# A fitted model's guesses for materials that may not exist

compound, method, remark, work of separation [J/m²]
Sc(0001) on TiSi-ended Ti5Si3(10−11) (Mn5Si3 structure), ML-r2SCAN+rVV10, this method failed a lab check, 3.22
Ni(111) on SiC(11−20) (4H structure), ML-r2SCAN+rVV10, this method failed a lab check, 3.38
La(001)/NbC(110) stack, ML-r2SCAN+rVV10, this method failed a lab check, 3.64
Ga(010) on Pd2Si(11−21) (Fe2P structure), ML-r2SCAN+rVV10, this method failed a lab check, 2.38
Zn(0001)/SnO2-terminated BaSnO₃(001) stack, ML-r2SCAN+rVV10, this method failed a lab check, 1.07
NiAl(110)/Nb-terminated NbB₂(0001) stack, ML-r2SCAN+rVV10, this method failed a lab check, 4.38
CuAu(101) on ZrSiO4(100) (zircon structure), ML-r2SCAN+rVV10, this method failed a lab check, 0.75
NiAl(110)/Si-terminated La₂SiO₅(010) stack, ML-r2SCAN+rVV10, this method failed a lab check, 0.92
AgMg(110)/ZnWO₄(010) stack, ML-r2SCAN+rVV10, this method failed a lab check, 1.01
Ni(111)/NiSi(210) stack, ML-r2SCAN+rVV10, this method failed a lab check, 3.78
Mg(0001) on RuO2(100) (rutile structure), ML-r2SCAN+rVV10, this method failed a lab check, 4.14
CoAl(110)/Sr-terminated SrVO₃(001) stack, ML-r2SCAN+rVV10, this method failed a lab check, 1.07